Estimated by a model fitted to DFT

When Se on N's site next to Y on Al's site in wurtzite AlN (space group P63mc) is calculated with ML-predicted HSE06 hybrid DFT (remark: shallow levels aren't counted), the ε(0/1-) − E_v is 5.55 eV.

When the Te_{N}–C_{Si} pair in beta-Si₃N₄ is calculated with ML-estimated HSE06 hybrid DFT (remark: shallow levels aren't counted), the ε(2+/1+) − E_v is 0.38 eV.

We ran ML-estimated HSE06 hybrid DFT on the Naᵢ–F_{O} pair in alpha-quartz SiO₂ (remark: shallow levels aren't counted) and found that its ε(2+/0) − E_v is 3.79 eV.

When the Si_{B}–C_{B} pair in hexagonal BN is calculated with ML-estimated HSE06 hybrid DFT (remark: shallow levels aren't counted), the ε(2+/1+) − E_v is 2.24 eV.

We ran surrogate HSE06 hybrid DFT on the Na_{W}–Hf_{W} pair in 2H-WSe₂ (remark: shallow levels aren't counted) and found that its ε(2-/3-) − E_v is 1.13 eV.

When Re on Ga's site next to interstitial Cu in beta-Ga2O3 (space group C2/m) is calculated with ML-HSE06 hybrid DFT (remark: shallow levels aren't counted), the ε(2+/1+) − E_v is 3.09 eV.

We ran estimated HSE06 hybrid DFT on Ge on Ga's site next to Hf on Ga's site in wurtzite GaN (space group P63mc) (remark: shallow levels aren't counted) and found that its ε(2+/0) − E_v is 3.19 eV.

We ran estimated HSE06 hybrid DFT on the Nb_{Al}–C_{Al} pair in alpha-Al₂O₃ (remark: shallow levels aren't counted) and found that its ε(3-/4-) − E_v is 7.22 eV.

We ran surrogate HSE06 hybrid DFT on the Te_{C}–P_{C} pair in 4H-SiC (space group P6₃mc, #186) (remark: shallow levels aren't counted) and found that its ε(3+/1+) − E_v is 2 eV.

We ran ML-HSE06 hybrid DFT on the Cᵢ–P_{Si} pair in Si (remark: shallow levels aren't counted) and found that its ε(0/1-) − E_v is 0.89 eV.

We ran ML-HSE06 hybrid DFT on the P_{O}–Lu_{Hf} pair in baddeleyite-type HfO₂ (remark: shallow levels aren't counted) and found that its ε(0/2-) − E_v is 2.82 eV.

When Be on Zr's site next to F on O's site in monoclinic ZrO2 (space group P21/c) is calculated with surrogate HSE06 hybrid DFT (remark: shallow levels aren't counted), the ε(1+/1-) − E_v is 1.18 eV.

When the Zn_{Mg}–In_{Mg} pair in MgO is calculated with estimated HSE06 hybrid DFT (remark: shallow levels aren't counted), the ε(2+/1+) − E_v is 0.53 eV.

When an antimony-for-zinc substitution complexed with a boron-for-zinc substitution in ZnO is calculated with ML-predicted HSE06 hybrid DFT (remark: shallow levels aren't counted), the ε(3+/2+) − E_v is 1.18 eV.

We ran ML-estimated HSE06 hybrid DFT on the N_{O}–C_{O} pair in rutile GeO₂ (space group P4₂/mnm, #136) (remark: shallow levels aren't counted) and found that its ε(1+/0) − E_v is 2.69 eV.

When the Ti_{Al}–Ta_{Al} pair in rhombohedral AlLaO₃ is calculated with surrogate HSE06 hybrid DFT (remark: shallow levels aren't counted), the ε(1+/0) − E_v is 4.83 eV.